These calculated values have been blurred a little, so none is exact.

This section concerns the Zn_Ga–N_O pair in beta-gallia, whose binding energy E_b for (N_O–Zn_Ga)⁰ formed from N_O⁺ + Zn_Ga⁻ (positive if bound) in approximate PBE0 is 0.46 eV.
Approximate hybrid DFT (HSE06) predicts the binding energy E_b for (F_O–S_O)⁺ formed from F_O⁺ + S_O⁰ (positive if bound) for the S_O–F_O pair in monoclinic gallia to be 0.55 eV.
Next is PdS2 on GaSe, where approximate r2SCAN+rVV10 with HSE06 band edges puts the E_c(PdS2) - E_c(GaSe) at -0.36 eV.
If approximate DFT (r2SCAN) is used for the V_O–Zr_Y pair in cubic yttrium(III) oxide, the resulting transition level ε(2+/+) measured from the VBM is about 3.25 eV.
At the approximate PBE0 level, the binding energy E_b for (O_F–F_i)⁰ formed from O_F⁺ + F_i⁻ (positive if bound) for O on F's site next to interstitial F in CaF2 (Fm-3m) (remark: the host may rearrange around O_F(+1)) is about 2.3 eV.
The E_c(C) - E_c(La2Hf2O7) for a film of cubic C (110) on cubic La2Hf2O7 (110), according to approximate r2SCAN+rVV10 with HSE06 band edges, is about 1.24 eV.
The approximate DFT (r2SCAN) E_seg (relative to bulk GaN) for a substitutional Sc impurity (Al or Ga site) at the Al0.25Ga0.75N/GaN(0001) interface (0.95×10¹⁴ per cm²) is about -0.09 eV.
For the metastable transition level ε(-/2-) measured down from the CBM of O_i in β-trisilicon tetranitride (remark: the host may rearrange around O_i(-2)), approximate hybrid DFT (HSE06) yields 3.03 eV.
